According to ML-r2SCAN+rVV10, Te-S-Sb-Ge glass (25 at.% S, 13 at.% Sb and 6 at.% Ge, balance Te) (remark: a learned potential made the glass) has a Young modulus of 19.4 GPa.

According to ML-HSE06, CaLa2S4 (calcium lanthanum sulphide) (space group I-42d) has a static εr of 20.9.

According to ML-r2SCAN+rVV10, Ba4GeTe2 (space group Pbam) has a ΔHf of -1.41 eV atom⁻¹.

According to ML-r2SCAN, Y5TiRu6 (space group P-4m2) has a ΔHf of -0.33 eV atom⁻¹.

According to ML-HSE06, Na3ScAl4Si8I24 (space group P2) has a predicted band-gap energy of 1.67 eV.

According to ML-r2SCAN, the Si(110)–Yb3Ge5 interface has an interface energy of 0.60 J/m².

According to ML-r2SCAN, the CsRaAs(110) surface (space group F-43m) has a surface energy σ of 0.29 J/m².

According to ML-r2SCAN, BeZnSi2P4 (space group C2) (at 300 K) has a lattice thermal conductivity κ_pure of isotopically pure material of 38 W/m·K.